Calculated results with some random noise added

Task: estimate the approximate HSE06 result for the +2 state of Be interstitial in C (Fd-3m) (diamond-cubic).
Answer: hopping barrier for long-range diffusion (in all three dimensions) 1.34 eV